All values below are estimates from a machine-learned model of what the named method would give, not calculations or measurements. Some random noise has been added.

The ML-HSE complex binding energy for neutral pair from neutral constituents (positive means attraction) for interstitial H next to interstitial Nb in diamond cubic Si (Fd-3m) is about 1.3 eV.
For reference, the ML-HSE association energy (neutral pair from neutral constituents, positive = bound) for a complex of iron incorporated on the germanium sublattice and gallium incorporated on the germanium sublattice in zinc-blende Si₀.₅Ge₀.₅ (ordered arrangement of the alloy atoms) is about 0.16 eV.
In the ML-HSE description of N on Ge's site next to interstitial Pd in zinc-blende SiGe (F-43m, an ordered alloy), the binding energy (positive if they attract) (between neutral defects) is 1.70 eV.
The entry for a complex of one vacancy and two P and two B on adjoining lattice sites in diamond cubic Si (Fd-3m) records the ML-HSE full dissociation energy (cost of separating the cluster into a vacancy and individual dopants, all neutral) as 4.87 eV.
For the defect in Ge made by adding a single H interstitial to a cluster of four B substituted next to a vacancy, ML-HSE gives the interstitial detachment energy (cost of moving the added interstitial far from the cluster, all species neutral) as 2.9 eV.
If you need the trapping energy (energy released when the neutral cluster binds one more neutral interstitial) for the Mg4V complex in Si with the B_i defect attached, ML-HSE gives 4.1 eV.
Property: binding energy (positive if they attract) (between neutral defects); system: Cu at a substitutional site adjacent to Sc at a substitutional site in diamond cubic Si; ML-HSE value: about 2.10 eV.
